compound, space group, system, theory, 100 × τ_4ph⁻¹/τ_total⁻¹ for heat-carrying modes
Mg4Te3Pb6SeI2O24, P21/c, at 300 K, ML-r²SCAN+rVV10, 16.0